Learned estimates of DFT results for possibly hypothetical materials.

The (110) surface of Al4Ca7Sb6 [Im-3m] was studied in ML-RPBE, where its ΔE_OH* (RPBE) equals -1.8 eV.

a (110)-oriented NiTi₂S₄ surface [No. 8] was studied in ML-RPBE, where its ΔE_H (RPBE) equals 0.2 eV.

Within ML-RPBE, a (110)-oriented Ni₅ZnS surface [No. 123] is found to have a ΔE_H (RPBE) of -0.7 eV.

a (100)-oriented LaCuSnSeS₂ surface [No. 63] was studied in an ML model of the study of adsorption in HSE06 (starting from r²SCAN's structures), where its adsorption energy E_ads of S at the HSE06 level equals 0.3 eV.

a (001)-oriented Rh₄Ir₂Be₅ surface [No. 139] was studied in ML-RPBE, where its ΔE_N (RPBE) equals -0.5 eV.

Within ML-RPBE, the (0001) surface of V6AgIn [R-3m] is found to have a ΔE_H (RPBE) of -0.6 eV.

a (110)-oriented Ti₂SrSi₂ surface [No. 71] was studied in ML-RPBE, where its ΔE_H (RPBE) equals -0.6 eV.

Within ML-RPBE, a (113)-oriented Rh₃PdAl₄ surface [No. 123] is found to have a ΔE_H (RPBE) of -0.3 eV.

a (110)-oriented TiNb₃ surface [No. 225] was studied in ML-RPBE, where its ΔE_H (RPBE) equals -0.8 eV.

Within ML-r2SCAN meta-GGA, a (010)-oriented Ca₂Pt₂Al₃Sn surface [No. 8] is found to have an E_ads(Cl) from r2SCAN of -2.6 eV.

a (0001)-oriented InSc₂Cu₉ surface [No. 166] was studied in ML-RPBE, where its ΔE_O (RPBE) equals -0.7 eV.

Within ML-r2SCAN meta-GGA, the (001) surface of RaCuSe2 [P4/nmm] is found to have a r²SCAN adsorption energy of OOH of 3.9 eV.